Estimated by a model fitted to DFT

{"compound": "hexagonal WS2(0001)/SnSe(100) (Pnma) junction", "method": "ML-r2SCAN+rVV10", "work of separation [J/m²]": 0.37}
{"compound": "hexagonal Ho(0001)/A15 Cr3Si(100) junction", "method": "ML-r2SCAN+rVV10", "work of separation [J/m²]": 3.72}
{"compound": "P213 PtAl(100) on F-43m AlAs(100)", "method": "ML-r2SCAN+rVV10", "remark": "this method failed a lab check: work of separation", "work of separation [J/m²]": 1.69}
{"compound": "Pnma Pt2Ge3(001) on Pm-3m LaSn3(100)", "method": "ML-r2SCAN+rVV10", "work of separation [J/m²]": 1.84}
{"compound": "Pnma Cr3C(011) on Pm-3m LuMg(100)", "method": "ML-r2SCAN+rVV10", "work of separation [J/m²]": 3.89}
{"compound": "tetragonal TiAl3(112)/hexagonal YB2(10-11) junction", "method": "ML-r2SCAN+rVV10", "work of separation [J/m²]": 2.56}
{"compound": "Cu(111) on AlF3(10−10) (rhombohedral trifluoride structure)", "method": "ML-r2SCAN+rVV10", "remark": "this method failed a lab check: a work of adhesion's change between two substrates", "work of separation [J/m²]": 0.23}
{"compound": "monoclinic TaSb2(001)/cubic PrB6(111) junction", "method": "ML-r2SCAN+rVV10", "work of separation [J/m²]": 2.28}
{"compound": "C40 TaGe2(0001)/cubic AcH2(111) junction", "method": "ML-r2SCAN+rVV10", "work of separation [J/m²]": 2.05}
{"compound": "tetragonal NiF2(100)/grossite CaAl4O7(100) junction", "method": "ML-r2SCAN+rVV10", "work of separation [J/m²]": 0.82}
{"compound": "orthorhombic ZrSi(010)/tetragonal BiOI(001) junction", "method": "ML-r2SCAN+rVV10", "remark": "this method failed a lab check: work of separation", "work of separation [J/m²]": 0.24}
{"compound": "cubic AlP(110)/orthorhombic SiS2(100) junction", "method": "ML-r2SCAN+rVV10", "work of separation [J/m²]": 0.17}